Learned estimates of DFT results (not simulated directly).

With ML-r²SCAN+rVV10 and r²SCAN, we obtain for BaCaAg₂As₂ (P2₁, #4) a largest shear d of 5.8 pC/N.
With ML-r2SCAN, we obtain for Gd₂RuAg (P4/mmm, #123) a largest atomic moment of 7.3 μB.